Output of a DFT surrogate for possibly hypothetical materials (not first-principles results)

With ML-HSE06, we obtain for MnSrCaS3 in No. 62 a predicted band-gap energy of 2.99 eV.

With ML-HSE06, we obtain for Cd2Cs2Se3 in No. 9 a predicted band-gap energy of 2.20 eV.

With ML-GW (G0W0 from HSE06), we obtain for AlSb in F-43m a predicted band-gap energy of 2.04 eV.

Calculations on VTlCs2I6 in No. 148 with ML-HSE06 yield a predicted band-gap energy of 1.17 eV.

With ML-GW (G0W0 from HSE06), we obtain for SnMgAg2S4 in No. 6 a predicted band-gap energy of 1.07 eV.

With ML-HSE06, we obtain for Ra2Cu2CrF12 in P-1 a predicted band-gap energy of 1.67 eV.

Calculations on GaSiRuO6 in No. 102 with ML-HSE06 yield a predicted band-gap energy of 1.87 eV.

With ML-HSE06, we obtain for CrFeCuAgO4 in No. 25 a predicted band-gap energy of 2.11 eV.

With ML-GW (G0W0 from r²SCAN), we obtain for W4AgAl2RbO16 in No. 15 a predicted band-gap energy of 5.41 eV.

Calculations on Sn4Al2La3 in No. 12 with ML-HSE06 yield a predicted band-gap energy of 0.00 eV.

Calculations on C28H34N8O8Te2 in P-1 with ML-HSE06 yield a predicted band-gap energy of 3.14 eV.

With ML-HSE06, we obtain for Ge15H14N2OF2 in No. 18 a predicted band-gap energy of 2.09 eV.